Estimated by a model fitted to DFT

- P6/mmm LaGa2(0001) on Fm-3m Cs2SnCl6(111): ML-r²SCAN+rVV10 (remark: this method failed a lab check: work of separation) work of separation 2.63 J/m²
- P4/nmm BiOF(001) on Fm-3m SrS(100): ML-r²SCAN+rVV10 work of separation 0.61 J/m²
- film of hexagonal Hf₅Si₃ (10-10) on cubic Ta (110): ML-r²SCAN+rVV10 work of separation 4.39 J/m²
- film of orthorhombic ZrGe (001) on hexagonal MgTe (10-10): ML-r²SCAN+rVV10 (remark: this method failed a lab check: work of separation) work of separation 0.81 J/m²
- Fd-3m LaRu2(100) on Fd-3m NdMg2(100): ML-r²SCAN+rVV10 work of separation 2.93 J/m²
- film of orthorhombic Ge₂ON₂ (110) on rhombohedral CdCN₂ (01-12): ML-r²SCAN+rVV10 work of separation 1.25 J/m²
- CuZn (110) on NaTaO₃ (001) (orthorhombic perovskite type): ML-r²SCAN+rVV10 (remark: this method failed a lab check: a work of adhesion's change between two substrates) work of separation 0.78 J/m²
- film of cubic YSe (100) on tetragonal AgGaS₂ (101): ML-r²SCAN+rVV10 (remark: this method failed a lab check: work of separation) work of separation 1.41 J/m²
- R-3m PtTe(0001) on Fm-3m HgF2(111): ML-r²SCAN+rVV10 (remark: this method failed a lab check: work of separation) work of separation 0.79 J/m²
- film of orthorhombic Y₃Ge₅ (010) on tetragonal In (101): ML-r²SCAN+rVV10 work of separation 1.26 J/m²
- C2/m CuAl(10-1) on R3m KBrO3(11-20): ML-r²SCAN+rVV10 (remark: this method failed a lab check: work of separation) work of separation 4.03 J/m²
- film of rhombohedral RbTmS₂ (0001) on rhombohedral TlErS₂ (0001): ML-r²SCAN+rVV10 work of separation 0.81 J/m²
- P42/mnm CrO2(100) on P21/m MoTe2(001): ML-r²SCAN+rVV10 work of separation 0.56 J/m²
- film of monoclinic LiTa₃O₈ (110) on cubic PbS (110): ML-r²SCAN+rVV10 work of separation 0.5 J/m²
- film of cubic Cs (110) on tetragonal BiOF (001): ML-r²SCAN+rVV10 (remark: this method failed a lab check: work of separation) work of separation 0.48 J/m²
- R-3m B(01-12) on P4/nmm LiOH(001): ML-r²SCAN+rVV10 work of separation 1.26 J/m²